Estimated by a model fitted to DFT

Crystal  Functional  Remark  Interfacial work of separation [J/m^2]
Cmcm NiB(010) on P63/mmc Zn(0001)  surrogate r²SCAN+rVV10  -  2.11
P63/mmc La(0001) on F-43m BAs(111)B  surrogate r²SCAN+rVV10  this method failed a lab check: work of separation  2.48
R-3m CdCN2(01-12) on Fm-3m Cs2TeCl6(110)  surrogate r²SCAN+rVV10  -  0.33
Ga(010)/GeO$_{2}$(100) (rutile structure) stack  surrogate r²SCAN+rVV10  this method failed a lab check: a work of adhesion's change between two substrates  1.06
BaCu$_{2}$Se$_{2}$(001) (Pnma)/PbTi$_{3}$O$_{7}$(001) (P2$_{1}$/m) stack  surrogate r²SCAN+rVV10  -  0.8
HfTe$_{5}$(010) (Cmcm)/AuSn$_{4}$(001) (Ccce) stack  surrogate r²SCAN+rVV10  -  0.34
IrF$_{3}$(01$\bar{1}$2) (R$\bar{3}$c)/Cr$_{2}$O$_{3}$(01$\bar{1}$2) (R$\bar{3}$c) stack  surrogate r²SCAN+rVV10  -  1.88
PtCoO$_{2}$(0001) (R$\bar{3}$m)/Zr$_{5}$Al$_{3}$C(0001) (P6$_{3}$/mcm) stack  surrogate r²SCAN+rVV10  -  6.25
Li(110) (Im$\bar{3}$m)/Rh(100) (Fm$\bar{3}$m) stack  surrogate r²SCAN+rVV10  -  3.35
Pnma ZrPtGe(001) on P4/nmm SmSF(001)  surrogate r²SCAN+rVV10  this method failed a lab check: work of separation  1.41
P4132 Nb3Al2C(100) on P41212 SiO2(001)  surrogate r²SCAN+rVV10  this method failed a lab check: work of separation  2.67
LaCu$_{2}$(0001) (P6/mmm)/Li$_{3}$As(0001) (P6$_{3}$/mmc) stack  surrogate r²SCAN+rVV10  this method failed a lab check: work of separation  1.46
YB$_{12}$(110) (Fm$\bar{3}$m)/Cu$_{3}$Au(110) (Pm$\bar{3}$m) stack  surrogate r²SCAN+rVV10  -  3.22
MoP(10$\bar{1}$0) (P$\bar{6}$m2)/Ag$_{2}$MoO$_{4}$(110) (Fd$\bar{3}$m) stack  surrogate r²SCAN+rVV10  this method failed a lab check: work of separation  1.39
PtSn(10$\bar{1}$0) (P6$_{3}$/mmc)/Ga(111) (Cmce) stack  surrogate r²SCAN+rVV10  -  1.82
P63/mcm Hf5Al3N(10-11) on Pnma InSbS3(001)  surrogate r²SCAN+rVV10  this method failed a lab check: work of separation  2.59
Fd-3m LaNi2(111) on Cmc21 Al4CO4(110)  surrogate r²SCAN+rVV10  this method failed a lab check: work of separation  2.05
Li$_{3}$NbO$_{4}$(110) (I$\bar{4}$3m)/LaOF(001) (P4/nmm) stack  surrogate r²SCAN+rVV10  -  1.17
Hf$_{2}$Ge(112) (I4/mcm)/Mg(10$\bar{1}$0) (P6$_{3}$/mmc) stack  surrogate r²SCAN+rVV10  -  2.36
TaO$_{2}$(100) (P4$_{2}$/mnm)/CuAu(001) (P4/mmm) stack  surrogate r²SCAN+rVV10  -  1.69
GaAs(110) (F$\bar{4}$3m)/InOF(100) (Fddd) stack  surrogate r²SCAN+rVV10  -  1.07
Pmmn Cu3Al(100) on R-3m CaGa2As2(11-20)  surrogate r²SCAN+rVV10  this method failed a lab check: work of separation  1.61
Pnma NiSi(001) on P21/m HfTe3(001)  surrogate r²SCAN+rVV10  -  1.01
NiAl(110)/In$_{2}$O$_{3}$(0001) (corundum structure) stack  surrogate r²SCAN+rVV10  this method failed a lab check: a work of adhesion's change between two substrates  2.1